{"compound": "LaxBi1−xInO3 (x = 0.5)/CaSnxTi1−xO3 (x = 0.25) heterojunction, coherently strained to (001)-oriented LSAT", "method": "an ML model of a dielectric-dependent hybrid with spin–orbit coupling", "remark": "this method failed a lab check", "hole barrier from the first layer into the second [eV]": 1.16}
{"compound": "MgHfRuRh (111)", "space_group": "F-43m", "method": "ML-r2SCAN", "adsorption energy of NH3 by r2SCAN [eV]": -1.08}
{"compound": "MgCuGe", "space_group": "C2/m", "system": "neutral Mg vacancy, Mg-rich conditions", "method": "ML-r2SCAN", "defect formation energy [eV]": 1.23}
{"compound": "YZrAlAg", "space_group": "I4/mmm", "method": "ML-r2SCAN", "energy of formation [eV/atom]": -0.29}
{"compound": "Cs2GeSe3 (100)", "space_group": "Cmcm", "method": "ML-r2SCAN+rVV10", "ionization energy [eV]": 4.23}
{"compound": "P21/m MoTe2(001) on P4mm PbTiO3(100)", "method": "ML-r2SCAN+rVV10", "remark": "this method failed a lab check", "work of separation [J/m²]": 0.44}
{"compound": "CaLa4Mn3Se8", "space_group": "R-3m", "method": "ML-r2SCAN+rVV10", "plasma frequency [eV]": 2.38}
{"compound": "BiCrTe2Se", "space_group": "R3m", "method": "ML-r2SCAN+rVV10", "shear modulus [GPa]": 20.8}
{"compound": "C5H10N2O5", "space_group": "C2/c", "method": "ML-r2SCAN", "bulk modulus [GPa]": 20.1}
{"compound": "ScSb31O48", "space_group": "P1", "method": "ML-r2SCANh", "energy of formation [eV/atom]": -1.42}
{"compound": "AgAsO3", "space_group": "P21/c", "method": "ML-DD-r2SCANH with spin-orbit coupling", "estimated band gap [eV]": 3.60}
{"compound": "Cr(110)/BiOCl monolayer junction", "method": "ML-r2SCAN+rVV10", "unrelaxed work of separation [J/m²]": 1.52}